Estimates, from a fitted model

Columns: ML-estimated band gap [eV]; ML-estimated low-frequency dielectric constant; ML-estimated melting point [K]; ML-estimated Young modulus [gigapascals]; ML-estimated Debye temperature [kelvin]
H3O2Rb = 6.0 6.4 522 26.3 266
FeO3Te = 2.9 14.3 1156 87 338
LiGa0.06Zn2Al0.94O4 = 4.7 7.3 1876 127 508
MgBe0.1Hg0.9Te2 [P3m1] = 1.2 12.9 1066 35.4 158
Ag2Al2Bi2Cl8Se3 = 2.0 12.8 686 24.7 162
Cs2Ir4O7 = 0.8 11.6 1494 120 256
In3O8Re = 2.6 24.4 1648 178 420
HoIn4RbS6 = 2.2 13.1 1306 48.6 209
BaCu2O3 = 1.1 12.3 1531 101 315
O7Os2Zn2 = 0.17 22.3 1511 198 476
CsCoI1.6Br1.4 = 2.5 6.5 780 16.2 114
As0.94P0.06S = 2.3 11.9 587 18.7 174
Na2LiSbS3 = 2.6 11.5 835 32.9 250
BO9SSc3 = 5.9 10.2 1656 141 550
CaPdClF = 2.5 10.9 1102 64 264
Hg2Rb3S8Tl3 [F-43m] = 2.1 12.1 844 28.9 146
Li2.8In0.2NdSb2 = 0.52 21.8 1378 76 288
Zn1.685Al0.221In1.989S5 = 2.9 11.9 1294 60 269
GeNaP [P63mc] = 1.2 12.7 973 65 357
Cu2Sn0.85Ge0.15O3 = 1.6 10.8 1222 84 334
Ti0.96Mg0.04O2 = 3.2 48.2 1989 247 719
KSbP2S1.8O4.2 = 3.7 10.2 776 33.2 251
Ba2ScSe6W = 0.57 20.2 1613 60 203
Ba0.25Eu0.75LiPSe4 = 2.0 10.6 1013 34.1 189
Sr0.06Mg0.94CO3 = 7.0 7.1 1291 142 648
Sb3Pb10Br3O13 = 2.8 19.9 1030 38.6 162
FIn3Mn5O9 = 3.2 15.9 1705 135 417
Cu1.84Co0.16O [Pn-3m] = 2.4 7.9 1445 31.7 200
RuS1.56Ba0.39 = 0.58 16.3 1546 84 279
RbGd(SeO3)2 = 4.8 8.7 1122 45.2 249
CuGa0.95Lu0.05Se2 = 1.7 10.5 1314 75 258
Ga2PbS6Si = 2.8 17.8 1150 52 243